Calculated results with some random noise added

approximate HSE predicts that the (Cl_C–P_C) defect complex in 4H-silicon carbide (space group P63mc, #186) (remark: Cl_C–P_C(+4) may not be converged) has a binding energy (positive if they attract) (Cl_C(+3) + P_C(+1) → Cl_C–P_C(+4)) of -1.31 eV.